# Machine-learning estimates for known or invented materials (not calculations)

We ran ML-r2SCAN+rVV10 on C₃H₉NOSi (space group No. 14) and found that its estimated VBM–CBM gap is 5.39 eV.
We ran ML-r2SCAN+rVV10 on a-Y₀.₉₃Sc₀.₀₇O₁.₂₅N₀.₁₇ (remark: a learned potential made the glass) and found that its energy of formation is -3.50 eV per atom.
We ran ML-r2SCAN+rVV10 on As₂O₃ in bilayer form (remark: this method failed a lab check) and found that its work of separation W_sep is 0.285 J m-2.
When Cs₆BaSn₂O₆ (space group No. 148) is calculated with ML-r²SCAN, the r2SCAN electronic dielectric constant is 3.70.
When W on Nb's site in Li8TaNb7O24 (space group R3) is calculated with an ML model of the study of a defect (r2SCAN, against HSE06's band edges) (remark: further charges may be stable), the defect formation energy at mid-gap under the most favorable growth conditions is -1.63 eV.
When Zr₆ZnB₄ (space group No. 63) is calculated with ML-r²SCAN, the Drude plasma frequency is 2.91 eV.
When Fm-3m YB12(111) on Fd-3m MgAl2O4(111) is calculated with ML-r2SCAN+rVV10 with HSE06 band edges (remark: this method failed a lab check), the electron Schottky barrier is 3.12 eV.
We ran ML-r²SCAN on Ti with V in solid solution (650 K) and found that its ΔG_seg at grain boundaries is -0.24 eV.
When Tl(0001) in contact with BN(110) (zinc blende type) is calculated with ML-r2SCAN+rVV10 with HSE06 band edges, the electron Schottky barrier is 1.74 eV.
We ran ML-r2SCAN+rVV10 with HSE06 band edges on Al replacing Mg in ordered Mg₀.₇₅Zn₀.₂₅Te (space group No. 215) (growth conditions giving the lowest defect formation energy) (remark: further charges may be stable) and found that its defect formation energy E^f for a mid-gap Fermi level is 0.00 eV.
We ran an ML model of the study of adsorption in HSE06+D4 (starting from r2SCAN's structures) on the (010) facet of FeNi₂Si₃ (space group No. 65) and found that its energy of adsorption of fluorine from D4-corrected HSE06 is -0.87 eV.
We ran ML-r2SCAN on a learned potential's paths on Si interstitial migration in Mg₆Sn₂Si (space group No. 71) (path: the easiest) and found that its migration energy barrier is 1.02 eV.
When the (100) facet of ZrTiSi (space group No. 139) is calculated with ML-RPBE, the H adsorption energy (RPBE) is -1.08 eV.
We ran ML-r²SCAN on titanium(IV) sulfite (space group No. 14) and found that its me* is 1.52 m0.
We ran ML-r2SCAN with HSE06's shift on amorphous As31Sb39Se30 (remark: a learned potential made the glass; this method failed a lab check) and found that its estimated Tauc gap energy ET is 0.61 eV.
We ran ML-HSE06 on Cs₂Co₃V₂O₈(OH)₂ (space group No. 12) and found that its optical permittivity ε_opt is 3.41.
When PbCd(SeO₄)₂ (space group No. 164) is calculated with ML-r²SCAN, the effective hole mass is 3.23 m0.
When Cr replacing Zn in MgHgZn₂S₄ (space group No. 121) is calculated with ML-r2SCAN with HSE06 band edges (remark: further charges may be stable), the (0/-) level relative to the valence band maximum is 2.58 eV.
When Dy2O2(SO4) (space group C2/c) is calculated with ML-r2SCAN+rVV10, the me* is 1.10 m0.
We ran ML-r2SCAN+U+rVV10 on Zr₆CBr₁₂ (space group No. 2) and found that its effective hole mass is 2.98 m0.
When ScTi₂Ni₉ (space group No. 123) is calculated with ML-r²SCAN, the G is 97 GPa.
When the 4H-SiC/Al₀.₇Pr₀.₃O₁.₅ interface is calculated with ML-r2SCAN with hybrid band edges (remark: a learned potential made the glass; this method failed a lab check; 4f levels left out), the electron injection barrier is 0.90 eV.
We ran ML-HSE06 on Mg2V3F8 (space group F-43m) and found that its optical permittivity ε_opt is 2.53.
We ran ML-r2SCAN+rVV10 on 1L SnO on a 1T-TaSe₂ electrode and found that its work of separation without relaxation is 0.24 J m-2.
When Sc₂ReAl (space group No. 225) is calculated with ML-r²SCAN, the incompressibility is 123 GPa.
When C2/c Bi2Se3O10(100) on F-43m GaAs(110) is calculated with ML-r2SCAN+rVV10 with HSE06 band edges, the ΔEv (film relative to the substrate) is -3.25 eV.
When a dilute Ga impurity in iridium (space group No. 225) is calculated with ML-r²SCAN, the solution energy referenced to the solute's elemental chemical potential is -0.46 eV.
When Pm-3n V3Si(100) on Fm-3m HfO2(110), fit 4 is calculated with ML-r2SCAN+rVV10 with HSE06 band edges (remark: this method failed a lab check), the electron Schottky barrier is 1.33 eV.
When Na3Zn3CrN20 (space group I41/a) is calculated with ML-r2SCAN and HSE06, the total (electronic + ionic) dielectric constant is 6.6.
When Ni with Mo in solid solution (750 K) is calculated with ML-r²SCAN, the ΔG_seg at grain boundaries is -0.28 eV.
When TlAlF₆ (space group No. 163) is calculated with ML-r²SCAN, the effective hole mass is 9.1 m0.
When Sc₅Si₂P (space group No. 140) is calculated with ML-r²SCAN, the estimated VBM–CBM gap is 0.00 eV.